Estimates from a network trained on simulations for materials that may not exist (not simulated directly).

FeNi8 (I4/mmm)
functional: ML-DFT-r2SCAN
magnetisation: 1.054 T

BaNi(PO4)2 (C2/m)
functional: ML-DFT-r2SCAN
magnetisation: 0.008 T

Ni5Ge4As6O27 (P-1)
functional: ML-r2SCAN+U
magnetisation: 0.001 T

CrIr6Sn (P4/mmm)
functional: ML-DFT-r2SCAN
magnetisation: 0.101 T

MgNiO2 (C2/m)
functional: ML-r2SCAN+U
magnetisation: 0.002 T

Y6Np2ReNi12O36 (Cmmm)
functional: ML-DFT-r2SCAN
magnetisation: 0.126 T

InNi9Ir2 (P4/mmm)
functional: ML-DFT-r2SCAN
magnetisation: 0.618 T

CuMgO2 (P4/mmm)
functional: ML-r2SCAN+U
magnetisation: 0.000 T

YCo2As3 (Amm2)
functional: ML-r2SCAN+rVV10
magnetisation: 0.055 T

Ba2CaNiO4 (P2_1)
functional: ML-r2SCAN+U
magnetisation: 0.002 T

HfMn3NbP4 (P-1)
functional: ML-r2SCAN+rVV10
magnetisation: 0.007 T

Rb3Ni2 (C2/c)
functional: ML-r2SCAN+rVV10
magnetisation: 0.020 T